# Machine-learning estimates for possibly hypothetical materials (not first-principles results)

At the ML-r2SCAN level, Sr2Na(PO4)2 [C2/m] shows a formation energy of -2.77 eV per atom.